Compound, Symmetry, Functional, ΔH_f [eV/atom]
orthorhombic Fr2Pd3Se4, "Fmmm, #69", ML-r2SCAN meta-GGA, -0.86
Ca2YAgAsBr5, R3, ML-r²SCAN+rVV10, -1.83